Estimated by a model fitted to DFT

| Compound | Theory | Remark | Work of separation [J/m²] |
|---|---|---|---|
| titanium disilicide (010) [Cmcm]/Cd2GeAs4(001) | estimated r²SCAN+rVV10 | this method failed a lab check: work of separation | 1.73 |
| iridium monosilicide (101)/magnesium(0001) | estimated r²SCAN+rVV10 | - | 2.22 |
| lithium fluoride (100)/CaMg2As2(10-11) | estimated r²SCAN+rVV10 | - | 0.44 |
| platinum ditelluride (0001)/tantalum diboride (10-12) | estimated r²SCAN+rVV10 | - | 1.58 |
| Pbcn Mo2C(111) on F-43m LiZnN(100) | estimated r²SCAN+rVV10 | this method failed a lab check: work of separation | 3.24 |
| CaMg2Sb2(10-11)/niobium pentoxide (100) | estimated r²SCAN+rVV10 | - | 0.98 |
| Zn(0001) on B-ended Mo2B(001) (CuAl2 structure) | estimated r²SCAN+rVV10 | this method has passed no lab check, and failed one on pairs that react | 2.32 |
| TbHg(100)/dimolybdenum nitride (100) | estimated r²SCAN+rVV10 | - | 3.12 |
| zirconium monosilicide (001)/tantalum diantimonide (20-1) | estimated r²SCAN+rVV10 | - | 1.82 |
| neodymium monotelluride (100)/SrPd5(10-10) | estimated r²SCAN+rVV10 | - | 2.61 |
| P6/mmm TaB2(10-11) on Pnma GeSe(100) | estimated r²SCAN+rVV10 | this method failed a lab check: work of separation | 0.91 |
| vanadium diboride (10-11)/niobium disilicide (0001) | estimated r²SCAN+rVV10 | - | 3.48 |
| P4/mmm TiAl(001) on R-3m Sr3P2O8(01-12) | estimated r²SCAN+rVV10 | this method failed a lab check: work of separation | 1.11 |
| magnesium(0001)/strontium molybdate (112) (scheelite type) | estimated r²SCAN+rVV10 | this method failed a lab check: a work of adhesion's change between two substrates | 0.71 |
| dicalcium silicide (001)/zirconium disulfide (0001) | estimated r²SCAN+rVV10 | - | 1.07 |
| vanadium(110)/Ru-terminated ruthenium monosilicide (111) (caesium chloride type) | estimated r²SCAN+rVV10 | this method has passed no lab check, and failed one on pairs that react | 4.88 |